# Surrogate-model predictions for known or invented materials

We ran ML-r2SCAN+rVV10 on BaSrCu2 in P63mc and found that its bulk modulus B is 21.4 GPa. When YMgAuO3 in R-3m is calculated with ML-r²SCAN, the CBM effective mass is 0.63 m_0. We ran ML-r²SCAN on La5O4(SeO3)2Br3 in C2/m and found that its estimated band gap is 4.18 eV. When P63/mmc WS2(0001) on P-421m BaS3(101) is calculated with ML-r2SCAN+rVV10 with HSE06 band edges, the Ev(film) - Ev(substrate) is -0.17 eV. When the Mo(110)/ML MoS2 contact is calculated with ML-r2SCAN+rVV10, the unrelaxed work of separation W_sep is 1.93 J/m². We ran ML-r2SCAN+rVV10 with HSE06 band edges on the cubic PrPt2(111)/Cs2Te(111) (Fm-3m) interface, lattice match 2 (remark: this method failed a lab check; 4f levels left out) and found that its n-type Schottky barrier height is 0.19 eV. When NaBaSbSe3 in P21/c is calculated with ML-r2SCAN+rVV10 (remark: without LO-TO splitting), the highest Γ-point phonon frequency is 233 1/cm. When Pd5InSi in P4/mmm is calculated with ML-r²SCAN, the bulk modulus B is 166 GPa. When a Li-for-Mg substitution in AgMg2GaTe4 in I-42m is calculated with ML-HSE (remark: further charges may be stable), the (0/-) charge transition level above the VBM is 0.17 eV. When a ZrVSi2(110) slab in Pbam is calculated with ML-r²SCAN, the work function φ is 4.15 eV. When the Si(110)–VPd2 interface is calculated with ML-r²SCAN, the areal energy density of the interface is -0.83 J/m². We ran ML-r²SCAN on Si21Al15.8O58.1N5.1 glass (remark: a learned potential made the glass) and found that its estimated electronic band gap taking tail states into account is 3.99 eV. When the (100) surface of Y2CaSe4 in Fd-3m is calculated with ML-r2SCAN+rVV10, the surface formation energy is 0.66 J/m². When RbVF3 in Pm-3m is calculated with ML-r2SCAN+U (remark: without LO-TO splitting), the highest Γ-point phonon frequency is 418 1/cm. When an Al2GeS(110) slab in I-42d is calculated with ML-r2SCAN+rVV10, the E_vac − E_VBM is 5.27 eV. When Sr16TiGe7S32 in P1 is calculated with ML-r2SCAN+rVV10, the estimated band gap is 2.14 eV.